Machine-learning estimates, not calculations

Compound & Functional & Remark & Work of separation [J/m^2] \\
\hline
P42/mnm SnO2(101) on I41/a BaMoO4(101) & ML-estimated r2SCAN+rVV10 & - & 0.95 \\
I4$_1$/amd ScVO$_4$ (110)/C2/c LaNbO$_4$ (010) interface & ML-estimated r2SCAN+rVV10 & - & 1.05 \\
I4$_1$/amd Sn (110)/I4/mmm Ba$_3$In$_2$O$_6$ (001) interface & ML-estimated r2SCAN+rVV10 & this method failed a lab check: work of separation & 0.78 \\
Fm-3m K$_2$Pt (110)/Pm-3m BaSnO$_3$ (110) interface & ML-estimated r2SCAN+rVV10 & - & 1.31 \\
P6/mmm AlB2(10-12) on Pm-3m BaZrO3(110) & ML-estimated r2SCAN+rVV10 & this method failed a lab check: work of separation & 1.52 \\
Cmc2$_1$ Bi$_2$SiO$_5$ (110)/I4$_1$/amd TiO$_2$ (112) interface & ML-estimated r2SCAN+rVV10 & - & 0.56 \\
Fm-3m Ni (100)/Pmmn TaNi$_3$ (010) interface & ML-estimated r2SCAN+rVV10 & - & 4.49 \\
P4$_1$2$_1$2 SiO$_2$ (100)/R-3c AlF$_3$ (10-14) interface & ML-estimated r2SCAN+rVV10 & - & 2.54 \\
P6/mmm SrAg5(0001) on Fm-3m Al(111) & ML-estimated r2SCAN+rVV10 & - & 2.13 \\
P-4m2 InGaP2(100) [zincblende (110)] on Fm-3m NaCl(100) & ML-estimated r2SCAN+rVV10 & - & 0.35 \\
Pnnm RuP$_2$ (010)/P6$_3$mc CdSe (0001)A interface & ML-estimated r2SCAN+rVV10 & - & 0.96 \\
P6$_3$mc MoN (10-10)/Fm-3m LiCl (100) interface & ML-estimated r2SCAN+rVV10 & this method failed a lab check: work of separation & 0.71 \\